Estimates, from a fitted model

For each compound: ML-estimated bandgap [electron-volts]; ML-estimated Debye temperature [K]; ML-estimated static dielectric constant ε_s
In$_2$Se$_{1.6}$SO$_{0.4}$: 1.7 190 13.2
BiP$_{0.87}$V$_{0.13}$O$_4$: 3.1 332 25.1
Sn$_2$MgBi$_6$S$_{14}$: 1.2 217 57
Cs$_{0.52}$Rb$_{0.48}$SnI$_3$: 1.4 115 23.7
Cs2KYBr6: 5.4 135 7.1
ScNaCrDyTe$_5$: 0.33 191 18.8
Ca$_{2.95}$Ba$_{0.05}$WO$_6$: 3.7 458 19.5
Li$_{0.08}$K$_{0.92}$PrO$_2$: 4.6 342 16.2
GdTl$_3$S$_3$: 1.7 150 27.7
Hg$_{0.06}$Cd$_{0.94}$Te: 1.2 157 10.7
MnTa4O8: 0.65 385 18.0
Ni$_2$GeSe$_4$: 0.67 254 16.8
CdO$_6$ (Pm$\bar{3}$m): 2.4 260 6.8
LaRbSiSe$_4$: 3.0 178 10.8
Rb3HgPS4: 2.9 154 8.3
Sn$_{0.85}$In$_{0.15}$S: 1.2 215 41.7
Sr4V2S6O21: 2.8 360 8.4
Rb0.4Na0.6I: 5.4 132 6.2
Ba$_{0.77}$Sr$_{0.23}$O: 4.2 303 42.7
Na2CdGe1.94Sn0.06S6: 2.7 224 8.6
In$_2$ScP$_3$O$_{12}$: 5.0 513 8.0
Mg$_{0.06}$Be$_{0.94}$Te: 2.9 318 8.2
FeLa$_3$O$_6$: 3.1 386 18.8
CuErInS$_3$: 1.9 250 15.3